Formula, Symmetry, Method, Hole effective mass mh* [m₀]
Fr2Pa2O5F2, I4/mmm, ML-r2SCAN meta-GGA, 1.44
AgCNO, R3̄, ML-r2SCAN meta-GGA, 3.5
BaLaMgSbO6, Pc, ML-r2SCAN meta-GGA, 3.7
KCd(OCN)₃, Pnma, ML-r2SCAN meta-GGA, 8.7
TePdO₃, P2₁/m, ML-r2SCAN meta-GGA, 1.66
InNb3O9, P21/c, ML-r2SCAN meta-GGA, 5.4
CuCoScO4, P4122, ML-r²SCAN+U, 4.7
TmZrPtAgSn2, R3m, ML-r2SCAN meta-GGA, 0.52
LiLa₂O₂(AsO₄), P2/c, ML-r2SCAN meta-GGA, 3.6
Na₄PtTiSe₆, C2, ML-r2SCAN meta-GGA, 1.25
Hf₃Pt₄As₄, I4̄2m, ML-r2SCAN meta-GGA, 0.56
Na₃Y₃U₂Co₂Se₁₁, P1, ML-r²SCAN+rVV10, 6.0
NdCuS₂, Pnma, ML-r2SCAN meta-GGA, 1.35
Na3ScSi2O7, P63/mmc, ML-r2SCAN meta-GGA, 2.12
SrMgIn₂O₅, Pnma, ML-r2SCAN meta-GGA, 1.98
Co3O2F4, P21/c, ML-r²SCAN+U, 12.5
CaPdSeO6, P312, ML-r²SCAN+U, 4.9
Na4CrVTe2O12, P1, ML-r2SCAN meta-GGA, 9.0
GdZrO₄, P1̄, ML-r2SCAN meta-GGA, 3.8
GeNb2O6, R-3m, ML-r2SCAN meta-GGA, 1.88
CsKC₄S₂, Cc, ML-r2SCAN meta-GGA, 4.0
AcYPt₂O₇, P2/c, ML-r2SCAN meta-GGA, 2.23
KTl₃UO₅, Cm, ML-r2SCAN meta-GGA, 1.57
Li₂Be₂O₃, I4/m, ML-r2SCAN meta-GGA, 2.45